Estimates for ideal, clean interfaces

* MoP₂(010) on SrSe(100): ML-predicted r2SCAN+rVV10 (remark: this method failed a lab check: work of separation) ideal work of separation 0.51 J/m2
* Ru₇B₃(0001) on Ni₂In₃(011̄1): ML-predicted r2SCAN+rVV10 ideal work of separation 3.36 J/m2
* Mo₃Ge(100) on NbC(100): ML-predicted r2SCAN+rVV10 ideal work of separation 2.95 J/m2
* Pb(001) on top of Si-terminated Ti₃SiC₂(0001): ML-predicted r2SCAN+rVV10 (remark: this method has passed no lab check, and failed one on pairs that react) ideal work of separation 1.1 J/m2